Estimates from a network trained on simulations for real and hypothetical materials

When largely disordered AlPd on a-ZrO$_2$ is calculated with ML-DFT (r2SCAN) (remark: a learned potential made the glass), the unrelaxed W$_{sep}$ is 2.19 J/m^2.
We ran ML-DFT (r2SCAN) on orthorhombic GdAuAg$_2$ [Cmcm, No. 63] and found that its enthalpy of formation is -0.43 eV per atom.
When a single silicon impurity atom in cubic elemental magnesium [Fm-3m, No. 225] is calculated with ML-DFT (r2SCAN), the solution energy relative to the elemental solute is 0.09 eV.
We ran ML-hybrid DFT (HSE06) on rhombohedral yttrium cyanamide (11-23) [R-3c, No. 167] (from the bulk band edges) and found that its IP is 7.27 eV.
We ran ML-DFT (r2SCAN) on Mg2NF [I41/amd] and found that its static k value is 11.5.
When SrSiO$_3$(11-1) [C2/c] covered by Pd$_3$Te$_2$(010) [Cmcm] is calculated with ML-r2SCAN+rVV10 with HSE06 band edges (remark: this method failed a lab check), the E$_c$ − E$_F$ at the interface is 2.58 eV.
When amorphous germanium-silicon-tellurium-selenium (31 at.% Ge, 8 at.% Si, 14 at.% Te and 47 at.% Se) is calculated with ML-r2SCAN+D3 (remark: a learned potential made the glass), the formation energy E$_f$ is -0.16 eV per atom.
When triclinic Hg$_2$Cd$_3$SeO$_4$ (101) [P-1, No. 2] (from the bulk band edges) is calculated with ML-r2SCAN+rVV10, the IP is 5.60 eV.